Estimated by a model fitted to DFT

We ran surrogate r²SCAN+rVV10 on Sr2Ge (001) grown on ZnO (10-10) and found that its W_sep is 1.53 J m-2.